Estimates for ideal, clean interfaces

a β′-NbRu(101)/tetragonal Nb₅Te₄(110) stack was studied in ML-estimated r2SCAN+rVV10, where its work of separation equals 2.34 J/m2. Within ML-estimated r2SCAN+rVV10, a rhombohedral Ni₃Se₂(112̄0)/rhombohedral KSmS₂(101̄4) stack (remark: this method failed a lab check: work of separation) is found to have a work of separation of 1.35 J/m2. Within ML-estimated r2SCAN+rVV10, a tetragonal CoPt(100)/orthorhombic Cr₃C₂(001) stack is found to have a work of separation of 5.03 J/m2. Within ML-estimated r2SCAN+rVV10, a cubic TiRu(110)/orthorhombic Si₂N₂O(110) stack (remark: this method failed a lab check: work of separation) is found to have a work of separation of 2.76 J/m2. an orthorhombic CaAg(001)/orthorhombic Pd₃Te₂(010) stack was studied in ML-estimated r2SCAN+rVV10, where its work of separation equals 2.11 J/m2. a hexagonal Ta₄AlC₃(0001)/hexagonal Zr₅Si₃(101̄0) stack was studied in ML-estimated r2SCAN+rVV10, where its work of separation equals 4.42 J/m2. Within ML-estimated r2SCAN+rVV10, a MAX-phase Zr₂InN(0001)/β-TeO₃(0001) stack (remark: this method failed a lab check: work of separation) is found to have a work of separation of 7.97 J/m2. Within ML-estimated r2SCAN+rVV10, a CsCl-type PrCd(111)/cubic YH₂(111) stack is found to have a work of separation of 1.24 J/m2. Within ML-estimated r2SCAN+rVV10, Cmcm NiB(110) on Cmcm LaRh(001) is found to have a work of separation of 3.19 J/m2. a fcc Co(110)/rhombohedral KPrS₂(101̄4) stack was studied in ML-estimated r2SCAN+rVV10 (remark: this method failed a lab check: work of separation), where its work of separation equals 1.31 J/m2. Within ML-estimated r2SCAN+rVV10, Pm-3m BaNbO3(100) on Fm-3m TiC(100) is found to have a work of separation of 1.95 J/m2. a cubic PdCu₃(111)/rhombohedral Ba₃Nb₂O₈(0001) stack was studied in ML-estimated r2SCAN+rVV10 (remark: this method failed a lab check: work of separation), where its work of separation equals 0.48 J/m2. Within ML-estimated r2SCAN+rVV10, Fm-3m Al(111) on Fm-3m ThN(111) is found to have a work of separation of 2.86 J/m2. Within ML-estimated r2SCAN+rVV10, Ibam Ba2ZnBi2(010) on Fm-3m Cs2SnCl6(110) is found to have a work of separation of 0.66 J/m2. Within ML-estimated r2SCAN+rVV10, a hexagonal GaS(0001)/rhombohedral CdCN₂(112̄0) stack is found to have a work of separation of 0.36 J/m2. a cubic LiBr(100)/sulvanite-type Cu₃VSe₄(100) stack was studied in ML-estimated r2SCAN+rVV10, where its work of separation equals 0.61 J/m2. Within ML-estimated r2SCAN+rVV10, a trigonal HfSe₂(0001)/tetragonal Zr₃GeO₈(001) stack is found to have a work of separation of 0.25 J/m2. a hexagonal TiB₂(101̄1)/hexagonal Ni₃N(101̄1) stack was studied in ML-estimated r2SCAN+rVV10, where its work of separation equals 4.95 J/m2. Within ML-estimated r2SCAN+rVV10, a monoclinic TaSe₃(101̄)/rhombohedral Sr₂NI(0001) stack (remark: this method failed a lab check: work of separation) is found to have a work of separation of 0.16 J/m2. Within ML-estimated r2SCAN+rVV10, a cubic Ir(110)/rhombohedral NaYS₂(0001) stack (remark: this method failed a lab check: work of separation) is found to have a work of separation of 0.89 J/m2. Within ML-estimated r2SCAN+rVV10, CuAu(101) on a TaN-ended Ta₂N(1̄21̄1) (ε-Fe2N type) substrate (remark: this method has passed no lab check, and failed one on pairs that react) is found to have a work of separation of 3.12 J/m2. a monoclinic NbSe₃(001)/pyrochlore Gd₂Ti₂O₇(110) stack was studied in ML-estimated r2SCAN+rVV10 (remark: this method failed a lab check: work of separation), where its work of separation equals 0.4 J/m2. Within ML-estimated r2SCAN+rVV10, a rock-salt KH(110)/trigonal BaMg₂As₂(0001) stack is found to have a work of separation of 0.76 J/m2. Within ML-estimated r2SCAN+rVV10, a cubic Nb₃Sn(110)/α-Ti₃SiC₂(0001) stack is found to have a work of separation of 5.09 J/m2. an orthorhombic NbB(010)/tetragonal TaTe₄(110) stack was studied in ML-estimated r2SCAN+rVV10, where its work of separation equals 2.43 J/m2. Within ML-estimated r2SCAN+rVV10, Pmmn TaNi3(100) on I4/mmm In(101) is found to have a work of separation of 2.55 J/m2. Within ML-estimated r2SCAN+rVV10, Sc(0001) on a BeO(101̄0) (wurtzite type) substrate (remark: this method failed a lab check: a work of adhesion's change between two substrates) is found to have a work of separation of 1.01 J/m2. an orthorhombic Zr₂Se(100)/hexagonal AuSn(0001) stack was studied in ML-estimated r2SCAN+rVV10, where its work of separation equals 2.13 J/m2. I-42d CuInTe2(110) on Fm-3m SnF3(110) was studied in ML-estimated r2SCAN+rVV10, where its work of separation equals 0.42 J/m2. Within ML-estimated r2SCAN+rVV10, a cubic FeRh(110)/fcc Cu(100) stack is found to have a work of separation of 3.95 J/m2. Within ML-estimated r2SCAN+rVV10, an A15 Nb₃Te(100)/rhombohedral SrSn₂As₂(0001) stack is found to have a work of separation of 1.94 J/m2. I4/mmm Pt2Si(100) on I4/mcm Cr5B3(112) was studied in ML-estimated r2SCAN+rVV10, where its work of separation equals 4.33 J/m2.